Q: What does ML-r²SCAN give for the Ag-Ni-Zn-Al compound AgNiZnAl (F-43m)?
A: The colour CIELAB (L*) is 70.

Q: What does ML-r²SCAN give for ErCoGe2 (Cmcm)?
A: The longitudinal sound speed is 4.5 km/s.

Task: estimate the ML-r2SCAN+rVV10 with HSE06 band edges result for Pnma CaH2(001) on F-43m ScPdSb(110).
Answer: conduction offset (film less substrate) 0.8 eV

Task: estimate the ML-r²SCAN result for Y3ScAl4Ga8Au16 (R-3m).
Answer: reflectance (650 nm) 67 %

Task: estimate the ML-r²SCAN result for Sr3TcH7 (P63/mmc).
Answer: widest phonon gap 469 cm-1

Q: What does ML-r²SCAN give for RbHf2(PO4)3 (R-3c) (300 K)?
A: The lattice thermal diffusivity is 0.8 mm²/s.

Q: What does ML-r²SCAN give for the Sr-Au-Sn compound Sr2AuSn (P4/mmm)?
A: The reflectance (550 nm) is 55 %.

Task: estimate the ML-r²SCAN result for the lanthanum copper silver germanide La5Cu3Ag5Ge2 (P222).
Answer: interband ε2 (1 eV) 38

Q: What does ML-r2SCAN+rVV10 give for Cs2Li3I5 (C2/m)?
A: The transverse sound speed is 1.3 km/s.

Q: What does ML-r²SCAN give for the Rh-Ag compound RhAg8 (I4/mmm)?
A: The states at Fermi level with spin-orbit coupling is 0.35 per eV per atom.

Task: estimate the ML-r2SCAN+rVV10 shifted to the HSE06 gap result for Sb2O2(SeO3) (Aem2).
Answer: refractive index at long wavelengths 2.1

Q: What does ML-HSE06+SOC give for In0.375Al0.625As/Al0.875Ga0.125As on GaAs0.25P0.75(001)?
A: The predicted second layer's gap is 1.7 eV.